A fitted model's guesses (not first-principles results):

Sr3Sn2 (space group P4_32_12), gadolinium atom occupying a tin lattice site (Gd_{Sn}), under the most favorable growth conditions for the defect | ML-r2SCAN with HSE06 band edges (remark: further charges may be stable) | E_form (EF at midgap) 1.9 eV